Crystal, Space group, Case, Theory, Formation enthalpy [eV]
BaAg3Cu5, Cmcm, "neutral Cu vacancy, Cu-rich", ML-DFT-r2SCAN, 0.48
Ag2GeTeS2, Cmc21, "neutral Ag vacancy, Ag-rich", ML-DFT-r2SCAN, 0.58
Tb2Ni2Sn, P4/mbm, "neutral Tb vacancy, Tb-rich", ML-DFT-r2SCAN, 3.33
SrMg4Pd2, No. 136, "neutral missing strontium atom (v_Sr), μ_Sr at the Sr-rich limit", ML-DFT-r2SCAN, 2.53
Na2In, No. 164, "neutral missing sodium atom (v_Na), μ_Na at the Na-rich limit", ML-DFT-r2SCAN, 0.53
La5ScAg6, Immm, "neutral La vacancy, La-rich", ML-DFT-r2SCAN, 1.60
Ru3SiC, No. 140, "neutral missing carbon atom (v_C), μ_C at the C-rich limit", ML-DFT-r2SCAN, -0.02
CaAg2Te2, No. 63, "neutral missing tellurium atom (v_Te), μ_Te at the Te-rich limit", ML-r2SCAN+rVV10, 2.06
Ti5InC6, C2/m, "neutral Ti vacancy, Ti-rich", ML-DFT-r2SCAN, 6.17
Y2GeSe, No. 166, "neutral missing selenium atom (v_Se), μ_Se at the Se-rich limit", ML-r2SCAN+rVV10, 5.08
Ba2LaAg5S6, No. 12, "neutral missing silver atom (v_Ag), μ_Ag at the Ag-rich limit", ML-DFT-r2SCAN, 0.84
Co2Ge, Pnma, "neutral Ge vacancy, Ge-rich", ML-DFT-r2SCAN, 1.44